Estimated by a model fitted to DFT

PtCoO2 (01-12)/magnesium silicon arsenide (101) stack | estimated r²SCAN+rVV10 (remark: this method failed a lab check: work of separation) | ideal work of separation 1.7 J/m^2
Fd-3m YPt2(110) on Fm-3m CsH(110) | estimated r²SCAN+rVV10 (remark: this method failed a lab check: work of separation) | ideal work of separation 1.5 J/m^2
4H silicon carbide (0001)A/t-HfO2 (101) stack | estimated r²SCAN+rVV10 | ideal work of separation 2.3 J/m^2
Immm Li2PdO2(001) on P63/mmc LiO(0001) | estimated r²SCAN+rVV10 | ideal work of separation 1.3 J/m^2
tantalum diantimonide (001)/LaNi2 (111) stack | estimated r²SCAN+rVV10 | ideal work of separation 2.5 J/m^2
HoRh (110)/Co2MnGe (110) stack | estimated r²SCAN+rVV10 | ideal work of separation 3.3 J/m^2
Hf3Te2 (001)/strontium tungstate (112) stack | estimated r²SCAN+rVV10 (remark: this method failed a lab check: work of separation) | ideal work of separation 0.4 J/m^2
indium fluoride (01-12)/ferroelectric orthorhombic hafnium oxide (210) stack | estimated r²SCAN+rVV10 | ideal work of separation 1.5 J/m^2